Estimated by a model fitted to DFT

We ran surrogate HSE06 on interstitial Co next to interstitial H in zinc-blende GaAs in F-43m and found that its stabilization energy of the pair in Co_i(+1) + H_i(-1) → Co_i–H_i(0) is 0.87 eV. We ran ML-estimated HSE06 on a single Ni interstitial directly beside substitutional Sc on the In site in bixbyite In2O3 in Ia-3 and found that its pair binding energy at total charge +1 is 0.21 eV. We ran ML-estimated HSE06 on K on Hf's site next to Lu on Hf's site in monoclinic HfO2 (remark: shallow levels aren't counted) and found that its -2/-4 level below the conduction band minimum is 3.52 eV. When Ca substituting for Y next to one Sr atom in place of a host Y atom in bixbyite Y2O3 is calculated with estimated HSE06 (remark: shallow levels aren't counted), the transition level above valence band (0/-1) is 0.96 eV. When the Mg_Al-Ni_Al complex in α-Al2O3 in R-3c is calculated with ML-predicted HSE06, the binding energy of the neutral pair is 1 eV. We ran ML-estimated HSE06 on substitutional Mo on the Ge site immediately neighbouring Mo on the Ge sublattice in quartz-type GeO2 and found that its pair binding energy (Mo_Ge(+1) + Mo_Ge(+1) → Mo_Ge–Mo_Ge(+2)) is 0.21 eV. When substitutional Hf on the Be sublattice diffusing with a Be vacancy, q = -2 in BeO in P63mc (wurtzite) is calculated with ML-r2SCAN, the kinetic barrier to long-range diffusion is 2.49 eV. We ran ML-HSE06 on Sn at a Si site beside a F atom occupying a N site in orthorhombic Si2N2O (remark: shallow levels aren't counted) and found that its 0/-2 level relative to the VBM is 4.92 eV. We ran ML-predicted HSE06 on the Cl_O-K_Ga pair in beta-Ga2O3 and found that its complex binding energy, Cl_O(+1) + K_Ga(-1) → Cl_O–K_Ga(0) is 0.97 eV. We ran ML-estimated HSE06 on a single H interstitial paired with an extra C atom between lattice sites at nearest-neighbour distance in germanium and found that its binding energy with the Fermi level at mid-gap is 2.01 eV. When the As_Si substitutional defect with a single Mg atom replacing Si as its nearest neighbour in β-Si3N4 in P63/m is calculated with ML-estimated HSE06, the binding energy (positive if they attract) (As_Si(+1) + Mg_Si(-2) → As_Si–Mg_Si(-1)) is 1.39 eV. We ran ML-estimated HSE06 on the Ta_Zr substitutional defect adjacent to one Si atom in place of a host Hf atom in HfZrO4 in Pc (an ordered alloy) and found that its pair binding energy at total charge +1 is 0.33 eV. When Mg on the Si sublattice directly beside a vacancy on the Hf sublattice in hafnon, HfSiO4 is calculated with ML-predicted HSE06, the binding energy of the pair in charge state 0 is 2.43 eV. We ran ML-estimated r2SCAN on Br_i^+3 in GaN in P63mc (wurtzite) and found that its migration barrier is 1.35 eV. We ran ML-predicted HSE06 on the P_B-S_N pair in hexagonal BN (remark: shallow levels aren't counted) and found that its transition level below conduction band (+3/+1) is 4.03 eV. We ran estimated HSE06 on the F_S-Na_Zn pair in zinc-blende ZnS in F-43m (remark: shallow levels aren't counted) and found that its 0/-2 level relative to the VBM is 3.14 eV. When a nearest-neighbor pair of an extra, interstitial Mn atom and Re on the Zn site in InGaZnO4 in P2/m (an ordered alloy) is calculated with ML-HSE06 (remark: shallow levels aren't counted), the +6/+5 ionization level above the VBM is 0.76 eV. When the first-neighbour pair formed by substitutional Zn on the Zr site and the C_O substitutional defect in monoclinic ZrO2 is calculated with estimated HSE06 (remark: shallow levels aren't counted), the thermodynamic +4/+2 level above the valence band is 2.54 eV. When the nearest-neighbour configuration of a single Be interstitial and one C atom in place of a host S atom in 2H-MoS2 in P63/mmc is calculated with ML-estimated HSE06, the stabilization energy of the pair in C_S(-1) + Be_i(+1) → C_S–Be_i(0) is 3.2 eV. When the S_P-Li_i pair in zinc-blende InP in F-43m is calculated with ML-estimated HSE06, the fixed-charge binding energy (q = +2) is -0.44 eV. We ran ML-predicted HSE06 on Zr on the In sublattice in the first coordination shell of the P_Ga substitutional defect in In0.5Ga0.5As, with In and Ga in alternate (001) planes (the real alloy is mostly random) and found that its binding energy (positive if they attract) (Fermi level at mid-gap) is -0.24 eV. We ran ML-estimated HSE06 on a nearest-neighbor pair of a V_O vacancy and Zn on the La site in hexagonal La2O3 and found that its binding energy associated with Zn_La(0) + v_O(+2) → Zn_La–v_O(+2) is 0.81 eV. We ran ML-estimated HSE06 on interstitial Cl beside P on the O site in anatase TiO2 in I41/amd and found that its binding energy associated with P_O(-1) + Cl_i(-1) → P_O–Cl_i(-2) is 0.27 eV. When the 1NN complex of one Zr atom in place of a host Al atom with one C atom in place of a host Al atom in wurtzite AlN is calculated with ML-HSE06 (remark: shallow levels aren't counted), the ε(-1/-2) − E_V is 4.56 eV. When the Cl_i-Cl_i complex in 3C-SiC in F-43m is calculated with ML-predicted HSE06, the binding energy at E_F = the valence band's top is 0.39 eV. When an empty Se lattice site directly beside Mn at a site normally held by Zn in zinc-blende ZnSe in F-43m is calculated with ML-estimated HSE06 (remark: shallow levels aren't counted), the position of the 0/-1 level above the VBM is 1.81 eV. When interstitial C next to interstitial Si in c-Si is calculated with ML-estimated HSE06, the pair binding energy (C_i(0) + Si_i(0) → C_i–Si_i(0)) is 3.27 eV. When Si on Sn's site next to interstitial Fe in rutile SnO2 is calculated with ML-HSE06, the binding energy of the pair in charge state +1 is 0.66 eV. We ran ML-estimated HSE06 on tellurium on the antimony site beside germanium substituting for gallium in GaSb-I and found that its binding energy (positive if they attract) (Ge_Ga(+1) + Te_Sb(+1) + 2 e⁻ → Ge_Ga–Te_Sb(0)) is 0.09 eV. When a vacancy left by a missing O atom and the P-on-O substitution on neighbouring sites in low quartz (SiO2) is calculated with ML-estimated HSE06, the binding energy (positive if they attract) (P_O(+1) + v_O(0) → P_O–v_O(+1)) is 2.26 eV. We ran ML-HSE06 on a complex of the Mn-on-Sc substitution and H at an interstitial site at nearest-neighbour separation in cubic Sc2O3 in Ia-3 and found that its fixed-charge binding energy (q = +2) is -0.1 eV. We ran estimated HSE06 on a complex of a gallium atom occupying a tellurium site and a tungsten atom occupying a zinc site in sphalerite ZnTe (remark: shallow levels aren't counted) and found that its 0/-1 charge-state transition energy above the VBM is 1.31 eV.